Properties predicted by machine learning for materials that may not exist (not first-principles results).

Calculations on AuZnBi (R-3m, no. 166) with ML-r2SCAN+rVV10 yield an unscreened plasma frequency of 6.9 eV.
Calculations on Sc2Pd2Ge (C2/c, no. 15) with ML-DFT-r2SCAN yield an unscreened plasma frequency of 2.3 eV.
With ML-r2SCAN+rVV10, we obtain for ThScSb4 (Pca2_1, no. 29) an unscreened plasma frequency of 2.9 eV.
With ML-DFT-r2SCAN, we obtain for K6AlAs2 (Ibam) an unscreened plasma frequency of 1.9 eV.
Calculations on MgSc4B24RhSe (P4/mmm, no. 123) with ML-DFT-r2SCAN yield an unscreened plasma frequency of 2.7 eV.
Calculations on Y4Mg2Sc2Fe2Ge6N (C2/m, no. 12) with ML-DFT-r2SCAN yield an unscreened plasma frequency of 1.4 eV.
With ML-DFT-r2SCAN, we obtain for AlHf6N4 (R-3m, no. 166) an intraband plasma energy at the r2SCAN level of 3.1 eV.
Calculations on Ag3SiS4 (I-42m) with ML-r2SCAN, from the Fermi surface yield an average plasma frequency of 1.8 eV.
With ML-DFT-r2SCAN, we obtain for Nb6NiCo (Pm-3, no. 200) an unscreened plasma frequency of 2.9 eV.
Calculations on UFeSi (Cmm2, no. 35) with ML-DFT-r2SCAN yield an unscreened plasma frequency of 1.7 eV.
Calculations on ErNi2Al3 (P6/mmm) with ML-DFT-r2SCAN yield an unscreened plasma frequency of 4.6 eV.
With ML-DFT-r2SCAN, we obtain for AuRuTe4 (Ima2, no. 46) an unscreened plasma frequency of 2.3 eV.
With ML-DFT-r2SCAN, we obtain for Au2PdGa (Fmmm, no. 69) an unscreened plasma frequency of 5.8 eV.
With ML-r2SCAN+U, we obtain for NaMn3V4O12 (P2/m, no. 10) an unscreened plasma frequency of 1.0 eV.
Calculations on PrNpAl5Ge2Ru8 (R-3m, no. 166) with ML-DFT-r2SCAN yield an unscreened plasma frequency of 2.8 eV.
Calculations on BaIn4Ge2Au (P4mm, no. 99) with ML-r2SCAN+rVV10 yield an unscreened plasma frequency of 3.9 eV.
Calculations on Pd3Cu2Au3 (P3m1) with ML-DFT-r2SCAN yield an unscreened plasma frequency of 5.8 eV.
Calculations on ScHf2Sn (Cmcm, no. 63) with ML-DFT-r2SCAN yield an unscreened plasma frequency of 2.3 eV.
Calculations on Pt2TiAl (Pmmn, no. 59) with ML-DFT-r2SCAN yield an unscreened plasma frequency of 3.9 eV.
With ML-DFT-r2SCAN, we obtain for ordered Cs0.25K0.75 (Amm2, no. 38) an unscreened plasma frequency of 2.9 eV.
With ML-DFT-r2SCAN, we obtain for monoclinic RhBi2 an unscreened plasma frequency of 1.4 eV.
With ML-DFT-r2SCAN, we obtain for Ti4Cu2NiPd4Ru (Pmc2_1, no. 26) an unscreened plasma frequency of 2.7 eV.
Calculations on LaMgNi2 (Pmma, no. 51) with ML-DFT-r2SCAN yield an unscreened plasma frequency of 3.5 eV.
Calculations on SrAl2Au3 (P6/mmm, no. 191) with ML-DFT-r2SCAN yield an unscreened plasma frequency of 5.8 eV.
Calculations on Sc2NiSi2 (C2/m, no. 12) with ML-DFT-r2SCAN yield an unscreened plasma frequency of 2.6 eV.
Calculations on ZnHf2S4 (Fd-3m, no. 227) with ML-DFT-r2SCAN yield an unscreened plasma frequency of 3.5 eV.
Calculations on Hf2PdAu3Al4 (P-4m2) with ML-DFT-r2SCAN yield an unscreened plasma frequency of 4.3 eV.
With ML-DFT-r2SCAN, we obtain for CaMgGaSn2 (P2_1/c, no. 14) an unscreened plasma frequency of 3.6 eV.
Calculations on Al5RhGa6 (Immm, no. 71) with ML-DFT-r2SCAN yield an unscreened plasma frequency of 6.7 eV.
Calculations on Y7Sb3Pd9Pt (I4/mcm, no. 140) with ML-DFT-r2SCAN yield an unscreened plasma frequency of 2.3 eV.
With ML-DFT-r2SCAN, we obtain for TbNi4Cu (P-6m2, no. 187) an unscreened plasma frequency of 3.7 eV.
With ML-DFT-r2SCAN, we obtain for YZnAg (P-6m2, no. 187) an unscreened plasma frequency of 5.4 eV.